Estimated by a model fitted to DFT

Calculations on BaAg2 (112)/cubic ZrO2 (111) with ML-predicted r2SCAN+rVV10 (remark: this method failed a lab check: work of separation) yield an ideal work of separation of 1 J/m^2.
With ML-predicted r2SCAN+rVV10, we obtain for Na2HgO2 (001)/K2PdCl6 (100) an ideal work of separation of 0.3 J/m^2.
Calculations on Ge (110)/CaSe (100) with ML-predicted r2SCAN+rVV10 yield an ideal work of separation of 0.49 J/m^2.
With ML-predicted r2SCAN+rVV10, we obtain for Fe (100)/Ba3MgNb2O9 (0001) (remark: this method failed a lab check: work of separation) an ideal work of separation of 0.96 J/m^2.
With ML-predicted r2SCAN+rVV10, we obtain for P4/mmm CuAu(001) on Pm-3m TmIn3(100) an ideal work of separation of 2.85 J/m^2.
With ML-predicted r2SCAN+rVV10, we obtain for TlInS2 (0001)/Si (100) an ideal work of separation of 0.81 J/m^2.
With ML-predicted r2SCAN+rVV10, we obtain for NiSb (0001)/AlB2-type YSi2 (10-10) an ideal work of separation of 3.05 J/m^2.
Calculations on ZrTe5 (010)/Ca4As2O (101) with ML-predicted r2SCAN+rVV10 (remark: this method failed a lab check: work of separation) yield an ideal work of separation of 0.59 J/m^2.